Estimates, from a fitted model

Each compound, then its ML-estimated thermal conductivity [W/(m K)]
CaAgO | 3.2
Nd₂Ge₀.₆Si₁.₄O₇ | 1.7
MgGe7 | 16
Ge₂PdS₆ | 13
Ni₃Al₇Gd | 28
LaCsSe2 | 1.5
Sm0.8Nd0.2ScO3 | 2.3
F-43m Cd0.8Be0.2Te | 1.9
NaCs₅I₃Cl₃ | 0.45
Al2Cr3Fe2Cu3O18 | 2.6
TiSbRh | 14
TeTa | 6.2
Al2Mo3O12 | 4.6
OSi₇ | 12
CrAsSe3 | 2.0
magnesium germanium phosphide | 21
Se₂₁Sb₁₆Te₀.₁₂S₂.₈₈ | 0.77
SbI5 | 0.49
FeTlSr₂O₃Se | 1.9
F₂Fe₂O₇P₂ | 4.7
Al₃Mg₅F₁₉ | 7.1
Nd₀.₀₂Yb₀.₉₈VO₄ | 4.2
K3Bi2I6Cl3 | 0.28
Ga₃InSi₃Sb₄Te₁₆ | 0.55
BaCa2Sb2 | 2.9
Ba3Ir2O7 | 2.3
MgBaSb | 1.5
Cu₃NbS₃.₂₅Pd₀.₇₅ | 2.3
GaRbTe₂ | 1.2
Pb₂Sm₂O₇ (Fd3̄m, #227) | 1.9
Mn₃S₄ | 2.3
YbIn5Ru0.01Rh0.99 | 45